{"compound": "NbVTc₂", "space_group": "Fm3̄m, No. 225", "method": "ML-DFT-r2SCAN", "remark": "without LO-TO splitting", "highest Γ-point phonon frequency [cm^-1]": 267}
{"compound": "Ba2FeCrO5", "space_group": "Pmma", "method": "ML-r²SCAN+U", "remark": "without LO-TO splitting", "highest Γ-point phonon frequency [cm^-1]": 709}
{"compound": "ordered Cd₀.₅Zn₀.₅GeAs₀.₅P₁.₅", "space_group": "P1, No. 1", "method": "ML-r²SCAN+rVV10", "remark": "without LO-TO splitting", "highest Γ-point phonon frequency [cm^-1]": 380}
{"compound": "ZnFe3GeAu3S9", "space_group": "P-3m1", "method": "ML-r²SCAN+U", "remark": "without LO-TO splitting", "highest Γ-point phonon frequency [cm^-1]": 396}
{"compound": "ZnCrIrO₆", "space_group": "P4₂nm, No. 102", "method": "ML-r²SCAN+U", "remark": "without LO-TO splitting", "highest Γ-point phonon frequency [cm^-1]": 750}
{"compound": "TlNbO₄", "space_group": "P2/c, No. 13", "method": "ML-DFT-HSE06", "remark": "without LO-TO splitting", "highest Γ-point phonon frequency [cm^-1]": 815}
{"compound": "Ba₂Zn₂As₂O", "space_group": "C2/m, No. 12", "method": "ML-DFT-r2SCAN", "remark": "without LO-TO splitting", "highest Γ-point phonon frequency [cm^-1]": 417}
{"compound": "Mg2NiRhF8", "space_group": "P2/m", "method": "ML-r²SCAN+U", "remark": "without LO-TO splitting", "highest Γ-point phonon frequency [cm^-1]": 554}
{"compound": "Ge5Mo9Pt10", "space_group": "Pmn21", "method": "ML-DFT-r2SCAN", "remark": "without LO-TO splitting", "highest Γ-point phonon frequency [cm^-1]": 282}
{"compound": "K3TaTe4", "space_group": "I-43m", "method": "ML-r²SCAN+rVV10", "remark": "without LO-TO splitting", "highest Γ-point phonon frequency [cm^-1]": 218}
{"compound": "LiAlAs2S6", "space_group": "C2/c", "method": "ML-r²SCAN+rVV10", "remark": "without LO-TO splitting", "highest Γ-point phonon frequency [cm^-1]": 460}
{"compound": "Ti₁₇O₂₄N₆", "space_group": "C2, No. 5", "method": "ML-r²SCAN+U", "remark": "without LO-TO splitting", "highest Γ-point phonon frequency [cm^-1]": 874}
{"compound": "ordered Ba₀.₅Sr₀.₅ZrO₃", "space_group": "P4/mmm, No. 123", "method": "ML-DFT-r2SCAN", "remark": "without LO-TO splitting", "highest Γ-point phonon frequency [cm^-1]": 759}
{"compound": "Nd₃Sn₂O₈Cl", "space_group": "Pnma, No. 62", "method": "ML-DFT-r2SCAN", "remark": "without LO-TO splitting", "highest Γ-point phonon frequency [cm^-1]": 735}
{"compound": "K₃CsS₃", "space_group": "C2/m, No. 12", "method": "ML-r²SCAN+rVV10", "remark": "without LO-TO splitting", "highest Γ-point phonon frequency [cm^-1]": 391}
{"compound": "AgCu₂SbS₄", "space_group": "P4̄3m, No. 215", "method": "ML-DFT-r2SCAN", "remark": "without LO-TO splitting", "highest Γ-point phonon frequency [cm^-1]": 327}
{"compound": "Ba2LuRuO6", "space_group": "Fm-3m", "method": "ML-DFT-r2SCAN", "remark": "without LO-TO splitting", "highest Γ-point phonon frequency [cm^-1]": 770}
{"compound": "Mg6Ga2Sb3As9N2", "space_group": "P-1", "method": "ML-DFT-HSE06", "remark": "without LO-TO splitting", "highest Γ-point phonon frequency [cm^-1]": 688}
{"compound": "ZnZr₆Br₁₂", "space_group": "R3̄, No. 148", "method": "ML-DFT-r2SCAN", "remark": "without LO-TO splitting", "highest Γ-point phonon frequency [cm^-1]": 290}
{"compound": "Na₂Gd₃VW₄O₂₀", "space_group": "I4̄, No. 82", "method": "ML-DFT-r2SCAN", "remark": "without LO-TO splitting", "highest Γ-point phonon frequency [cm^-1]": 965}
{"compound": "ordered Al₁.₅In₀.₅V₄O₃F₉", "space_group": "Pm, No. 6", "method": "ML-r²SCAN+U", "remark": "without LO-TO splitting", "highest Γ-point phonon frequency [cm^-1]": 739}
{"compound": "La₂YSbO₇", "space_group": "Imma, No. 74", "method": "ML-DFT-HSE06", "remark": "without LO-TO splitting", "highest Γ-point phonon frequency [cm^-1]": 739}
{"compound": "SrBi₂O₄", "space_group": "Pnma, No. 62", "method": "ML-r²SCANh", "remark": "without LO-TO splitting", "highest Γ-point phonon frequency [cm^-1]": 605}
{"compound": "Sr₄SiP₄", "space_group": "P4̄3n, No. 218", "method": "ML-r²SCAN+rVV10", "remark": "without LO-TO splitting", "highest Γ-point phonon frequency [cm^-1]": 426}